# Predictions of a model fitted to DFT

fluoborite (BF3Mg3O3) was studied in ML-HSE06, where its estimated band-gap energy equals 7.57 eV.
tetragonal BeF8Pb3 (I4/mmm) was studied in ML-HSE06, where its estimated band-gap energy equals 5.91 eV.
orthorhombic BiCuGa2O11SbTa (Cmmm) was studied in ML-HSE06, where its estimated band-gap energy equals 1.66 eV.
Within ML-HSE06, tetragonal CaGaNPd (P4/nmm) is found to have an estimated band-gap energy of 0.00 eV.
Li2Ba2CeSe5 (C2/m) was studied in ML-HSE06, where its estimated band-gap energy equals 1.72 eV.
tetragonal Ba2Cu2LuO17Ta5 (I4mm) was studied in ML-HSE06, where its estimated band-gap energy equals 2.18 eV.
Within ML-HSE06, monoclinic Ba2H28Li7Mn4N16 (P2_1/c) is found to have an estimated band-gap energy of 1.87 eV.
Within ML-GW (G₀W₀@r2SCAN), monoclinic O5STa (C2/c) is found to have an estimated band-gap energy of 4.00 eV.
Within ML-HSE06, Ni3ReO6 (P1) is found to have an estimated band-gap energy of 1.33 eV.
orthorhombic Ag3Bi3NiSc (Pmmn) was studied in ML-HSE06, where its estimated band-gap energy equals 0.00 eV.
Within ML-HSE06, trigonal CdCs3F9Mg2 (P-3m1) is found to have an estimated band-gap energy of 7.53 eV.
LiCd6Al17Se32 (P2) was studied in ML-HSE06, where its estimated band-gap energy equals 2.92 eV.